Machine-learning estimates, not calculations

Within surrogate hybrid DFT (HSE06), the O self-interstitial next to a vanadium interstitial defect in β-Ga2O3 (No. 12) (remark: shallow levels aren't counted) is found to have a (0/−) acceptor level above the valence band of 4.09 eV.
The Li_{Si}-K_{i} associate in low quartz (SiO2) was studied in surrogate hybrid DFT (HSE06) (remark: shallow levels aren't counted), where its (+/0) donor level above the valence band equals 1.19 eV.